crystal, symmetry, method, hole effective mass [m_0]
Sr₃SnO₅, Imma, ML-DFT-r2SCAN, 2.0
CsUBr₄, Pbca, ML-r2SCAN+rVV10, 22